Rough figures, taken from calculations and perturbed at random

| Compound | Case | Functional | Binding energy of the neutral pair [eV] |
|---|---|---|---|
| monoclinic HfO2 | nearest-neighbor pair of an O vacancy and a vacancy on the O site | approximate HSE06 | 0.16 |